Mg2Nb3Cu2TeSe8 in #71 was studied in ML-r²SCAN, where its estimated band-gap energy equals 0.00 eV.

Within ML-r²SCAN with HSE06 band edges, interstitial Si in TiSi in F-43m (in the growth that favours it most) (remark: further charges may be stable) is found to have a formation energy ΔE_f with the Fermi level at the center of the bandgap of 2.07 eV.